Rough figures, taken from calculations and perturbed at random

- monoclinic ZrO2, Ti_Zr-Y_Zr pair: approximate HSE06 (remark: the host may rearrange around Ti_Zr–Y_Zr(+1)) binding energy (positive if they attract) (Ti_Zr(+1) + Y_Zr(0) → Ti_Zr–Y_Zr(+1)) 0.93 eV
- 4H-CSi, complex formed by a P substitutional on C and a vanadium substitutional on Si: approximate HSE06 hybrid DFT E_b for P_C• + vanadium_Si′ ⇌ (P_C-vanadium_Si)× (energy cost of separating the pair) 1.02 eV
- zinc-blende GaAs, Mg occupying one Ga site paired with the As_Ga substitutional defect at nearest-neighbour distance: approximate HSE06 stabilization energy of the pair in As_Ga(+2) + Mg_Ga(-1) → As_Ga–Mg_Ga(+1) 0.62 eV
- CuAu-type InGaAs2, substitutional Sn on the In site directly beside C occupying one As site, an ordered alloy: approximate HSE06 binding energy evaluated at the conduction band's bottom 0.03 eV